Approximate values from a learned model (not simulated directly)

| Crystal | Space group | Theory | Resistivity–mean free path product along the worst axis [×10⁻¹⁶ Ω m²] |
|---|---|---|---|
| orthorhombic Pd2RhSn2 | Cmc21, no. 36 | ML-r²SCAN | 28.3 |
| orthorhombic Y2Rh3Ga9 | Cmcm, no. 63 | ML-r²SCAN | 33.7 |
| rhombohedral Y6Ga13Co6Pt6 | R-3m, no. 166 | ML-r²SCAN | 54 |
| orthorhombic La2Ga3Al4 | Cmce, no. 64 | ML-r²SCAN | 28.9 |
| hexagonal Zr3RuIr2Zn3 | P-62m, no. 189 | ML-r²SCAN | 20.2 |
| HfMg4Cu4 | I4/mmm | ML-r²SCAN | 16.7 |
| tetragonal AlTiPt | I4mm, no. 107 | ML-r²SCAN | 25.1 |
| orthorhombic AuSeC | Pmn21, no. 31 | ML-r²SCAN | 79 |
| tetragonal Ti2Rh9Pt | P4/mmm, no. 123 | ML-r²SCAN | 13.6 |
| tetragonal Ag5ZnSb | P4/mmm, no. 123 | ML-r²SCAN | 12.0 |
| monoclinic Cd4Mo2Ge3C3 | C2/c, no. 15 | ML-r²SCAN | 88 |
| orthorhombic RhPtAuIn | Pmmm, no. 47 | ML-r²SCAN | 11.8 |
| hexagonal YRh6Sn6 | P6/mmm, no. 191 | ML-r²SCAN | 57 |
| tetragonal Ca2Pt3CuSn4 | P-4m2, no. 115 | ML-r²SCAN | 29.4 |
| tetragonal Hf2Ga2FeNi11 | P4/mmm, no. 123 | ML-r²SCAN | 65 |
| orthorhombic V3Pd2Pt3 | Immm, no. 71 | ML-r²SCAN | 30.3 |
| monoclinic Y2Mg2Sn3 | C2/m, no. 12 | ML-r²SCAN | 41.5 |
| La2Ga3Ge3 | Pmmm | ML-r²SCAN | 14.5 |
| hexagonal TiVPd4 | P63/mmc, no. 194 | ML-r²SCAN | 23.3 |
| monoclinic Mg6Sc3As | P21/m, no. 11 | ML-r²SCAN | 38.1 |
| Ca2NiGe3 | Fmmm | ML-r²SCAN | 39.4 |
| tetragonal Ba4Zn4Ni3 | I41/amd, no. 141 | ML-r²SCAN | 36.2 |
| tetragonal LaNiAlGe2 | I-4m2, no. 119 | ML-r²SCAN | 25.8 |
| orthorhombic PdNi3 | Pmmn, no. 59 | ML-r²SCAN | 8.8 |
| hexagonal Pu5Pb4 | P63/mcm, no. 193 | ML-r²SCAN | 54 |
| Ti2Al3Pt3 | P63/mmc | ML-r²SCAN | 39.4 |
| orthorhombic Y2CoSn4 | Amm2, no. 38 | ML-r²SCAN | 49.8 |
| tetragonal LiMn2Pd3 | P4/nmm, no. 129 | ML-r²SCAN | 30.7 |
| hexagonal HfCr47C48 | P-62m, no. 189 | ML-r²SCAN | 43.3 |
| Co6Si9Ir4Ru2 | C2/m | ML-r²SCAN | 36.7 |
| tetragonal WFe7C | I-4m2, no. 119 | ML-r²SCAN | 21.9 |
| monoclinic CaNi4Al4 | Pm, no. 6 | ML-r²SCAN | 26.6 |